orthorhombic Ba$_2$SiTe$_4$ (Pnma, orthorhombic), interstitial Te by ML-HSE06 (remark: further charges may be stable) -> donor ionization energy (+1/0) 1.58 eV
Al6Ge5 (R-3c), P on Ge's site by ML-HSE06 (remark: further charges may be stable) -> donor ionization energy (+1/0) 0.00 eV
monoclinic Cu$_2$Ga$_2$SeS$_3$ (C2, monoclinic), Mg substituting for Cu by ML-r2SCAN with HSE06 band edges (remark: further charges may be stable) -> donor ionization energy (+1/0) 0.01 eV
cubic HgRh$_2$Se$_4$ (Fd$\bar{3}$m, cubic), Tb substituting for Hg by ML-DD-RSH-CAM (remark: further charges may be stable; 4f levels left out) -> donor ionization energy (+1/0) 0.00 eV